Estimates for ideal, clean interfaces

When Pm-3m Sc3InN(110) on R-3c LaCuO3(11-20) is calculated with estimated r2SCAN+rVV10, the work of separation is 5.36 J m⁻².
We ran estimated r2SCAN+rVV10 on Fd-3m ScNi2 (110) on a R-3m SrCN2 (11-20) substrate (remark: this method failed a lab check: work of separation) and found that its work of separation is 1.25 J m⁻².
We ran estimated r2SCAN+rVV10 on P6222 NbSi2 (10-11) on a P6/mmm ZrB2 (10-11) substrate and found that its work of separation is 3.59 J m⁻².
When R32 Ni3Se2(01-12) on I4/mmm Bi2O2Se(103) is calculated with estimated r2SCAN+rVV10 (remark: this method failed a lab check: work of separation), the work of separation is 0.5 J m⁻².
We ran estimated r2SCAN+rVV10 on Cmcm BaPdS2 (110) on a Fm-3m Li2O (111) substrate and found that its work of separation is 0.46 J m⁻².
We ran estimated r2SCAN+rVV10 on P4/mbm Nb3Si2 (100) on a Pnma MoGe2 (100) substrate and found that its work of separation is 3.46 J m⁻².
When P6/mmm MgB2(10-10) on Immm Nb3B4(001) is calculated with estimated r2SCAN+rVV10, the work of separation is 5.12 J m⁻².
When Pnnm CuSe2 (010) on a P2/c ScNbO4 (110) substrate is calculated with estimated r2SCAN+rVV10 (remark: this method failed a lab check: work of separation), the work of separation is 0.5 J m⁻².
When Pm-3m Ni3Si (110) on a Fm-3m NiSi2 (111) substrate is calculated with estimated r2SCAN+rVV10, the work of separation is 4.72 J m⁻².
We ran estimated r2SCAN+rVV10 on P4/mmm MnGa (001) on a P63/mmc BaAgP (10-10) substrate (remark: this method failed a lab check: work of separation) and found that its work of separation is 1.66 J m⁻².
When P2/c Lu2WO6 (100) on a F-43m CuCl (100) substrate is calculated with estimated r2SCAN+rVV10, the work of separation is 1.03 J m⁻².
We ran estimated r2SCAN+rVV10 on R-3m Bi2Te3 (0001) on a R-3m RbHoO2 (10-14) substrate and found that its work of separation is 0.36 J m⁻².
When Fm-3m ScSe (100) on an I-4 ZnAl2Se4 (100) substrate is calculated with estimated r2SCAN+rVV10 (remark: this method failed a lab check: work of separation), the work of separation is 0.6 J m⁻².
We ran estimated r2SCAN+rVV10 on P-6m2 TaN (10-10) on a Pm-3m TiRe (110) substrate and found that its work of separation is 3.78 J m⁻².
When Pm-3m NdZn(110) on R3m InSe(0001) is calculated with estimated r2SCAN+rVV10 (remark: this method failed a lab check: work of separation), the work of separation is 1.14 J m⁻².
We ran estimated r2SCAN+rVV10 on R-3c AlF3(01-12) on R-3c Ga2O3(10-11) and found that its work of separation is 1.04 J m⁻².